These notes report only estimates from a machine-learned model of what the named methods would give, not calculations or measurements. Some random noise has been added.

The table lists the ML-predicted r2SCAN+rVV10 relaxed work of separation (impurity left on the energetically preferred surface) for the CuPd(110)/Sr-ended cubic perovskite-type SrVO3(001) interface after the addition of 5.5e14 S atoms per square centimetre (remark: this method has passed no lab check, and failed one on pairs that react) as about 1.3 J/m².
Estimated relaxed work of separation (cost per unit area of detaching the film, with the impurity on the more favourable face) for La(111) on HfC(001) (rock salt structure) with 5.8e14 atoms/cm² of Ti where the two meet (remark: this method has passed no lab check, and failed one on pairs that react) (ML-predicted r2SCAN+rVV10): 2.48 J/m².
The ML-predicted r2SCAN functional places the relaxed separation work (lower of the values for leaving the impurity on the film or on the substrate) for the Al3Sc(111)/PtCoO2(01-12) (delafossite structure) boundary decorated with O at a coverage of 0.81 ML (remark: not checked against measurements) at about 1.6 J/m².
With ML-predicted r2SCAN+rVV10, the work of separation (relaxed separated slabs minus the joined interface, per unit area, with the impurity on its preferred side) for X1 oxyorthosilicate-type La2SiO5(100) covered first with 13.3 atoms of H per square nanometre and then with Co(0001) (remark: this method failed a lab check: a work of adhesion's change between two substrates) is about 0.8 J/m².
Q: What is the ML-predicted r2SCAN work of adhesion (energy per area to part the interface into relaxed surfaces, leaving the impurity where the energy is lower) for Mg(0001) in contact with V-ended A15-type V3Si(001) across an interface containing a sheet density of 2.8e14 B atoms per cm² (remark: not checked against measurements)? A: 2.11 J/m².
The ML-predicted r2SCAN+rVV10 prediction for the work of separation (relaxed, with the impurity staying on whichever surface gives the lower energy) of the Sn(100)-on-Ta-ended Ta2N(0001) (ε-Fe2N structure) interface carrying Si at an areal density of 8.3 nm^-2 (remark: this method has passed no lab check, and failed one on pairs that react) is 1.6 J/m².
